| crystal | symmetry | theory | h⁺ polaron binding energy [meV] |
|---|---|---|---|
| Zn2P2S6 | R-3 | ML-r2SCAN+rVV10 and r2SCAN | 51 |
| SrIn$_{2}$Cu$_{2}$O$_{6}$ | P-1, #2 | ML-r2SCAN | 208 |